Fe3Zr [Fm-3m], (211) face
functional: ML-DFT (r2SCAN)
electron work function: 3.69 eV

Zr2Fe8CoMo2Pt3 [F-43m], (110) face
functional: ML-DFT (r2SCAN)
electron work function: 4.19 eV

Ba4PdIn [C2/c], (20-1) surface
functional: ML-DFT (r2SCAN)
electron work function: 2.45 eV

Ga2Ge2PdRh [P2_1], (001) face
functional: ML-DFT (r2SCAN)
electron work function: 4.57 eV

In4ZnB [P4/mcc], (100) surface
functional: ML-DFT-PBEsol
electron work function: 4.07 eV

CdSn2As2 [R-3m], (0001) face
functional: ML-RPBE
electron work function: 4.18 eV

PrVSi [P4/nmm], (001) face
functional: ML-DFT (r2SCAN)
electron work function: 2.40 eV

Ti8SnBi2 [C2/m], (131) face
functional: ML-DFT-PBEsol
electron work function: 4.01 eV

NiIr [R-3m], (0001) face
functional: ML-DFT (r2SCAN)
electron work function: 5.04 eV

CsAu3Al4 [P4/mmm], (102) surface
functional: ML-DFT (r2SCAN)
electron work function: 3.44 eV

LuCu4Ge2 [P4_2/mnm], (211) face
functional: ML-DFT (r2SCAN)
electron work function: 4.38 eV

Mg9Zr2Ag2Au4 [C2/m], (101) face
functional: ML-DFT (r2SCAN)
electron work function: 3.81 eV